Machine-learning estimates, not calculations

compound  theory  remark  W_sep [J m⁻²]
film of NbB2(10-11) on trigonal La2O3(01-11)  ML-predicted r2SCAN+rVV10  this method failed a lab check: work of separation  1.2